Compound & Symmetry & Theory & Result \\
\hline
Dy4Y2Pt3O15 & I41/a & ML-DFT-HSE06 & ion-clamped dielectric constant 4.94 \\
Lu2O2(CO3) & P1 & ML-DFT-HSE06 & ion-clamped dielectric constant 3.36 \\
YGaTe$_{3}$ & No. 40 & ML-r2SCAN and r2SCAN+rVV10 & ion-clamped dielectric constant 7.77 \\
BaMn(SO3)F2 & P63/m & ML-DFT-HSE06 & ion-clamped dielectric constant 2.67 \\
C$_{19}$H$_{16}$O & No. 9 & ML-DFT-HSE06 & ion-clamped dielectric constant 2.99 \\
Gd$_{6}$Si$_{4}$O$_{17}$ & No. 22 & ML-DFT-HSE06 & ion-clamped dielectric constant 3.30 \\
Ti$_{3}$Fe$_{2}$Ag$_{2}$O$_{9}$ & No. 152 & ML-DFT-HSE06 & ion-clamped dielectric constant 5.29 \\
Sc$_{4}$Hf$_{3}$O$_{12}$ & No. 2 & ML-DFT-r2SCAN & ion-clamped dielectric constant 4.48 \\
HfNb8Sn3O28 & C2/m & ML-r2SCAN and r2SCAN+rVV10 & ion-clamped dielectric constant 4.86 \\
YSiHBrF$_{3}$ & No. 63 & ML-DFT-HSE06 & ion-clamped dielectric constant 2.99 \\
Al$_{6}$CON$_{4}$ & No. 4 & ML-DFT-r2SCAN & ion-clamped dielectric constant 4.32 \\
BaGa2O3S & Imm2 & ML-DFT-r2SCAN & r2SCAN electronic dielectric constant 3.69 \\
sumanene (C$_{21}$H$_{12}$) & - & ML-DFT-HSE06 & ion-clamped dielectric constant 3.23 \\
LaRuSe$_{3}$ & No. 62 & ML-PBEsol+U & ion-clamped dielectric constant 18.3 \\
Ba$_{3}$CuTa$_{2}$O$_{9}$ & No. 12 & ML-DFT-HSE06 & ion-clamped dielectric constant 4.32 \\
NaGeSb & No. 186 & ML-r2SCANh & ion-clamped dielectric constant 11.0 \\